According to ML-DFT (r2SCAN), Y3Te3P (space group I4_132) has a shear modulus of 29.4 GPa.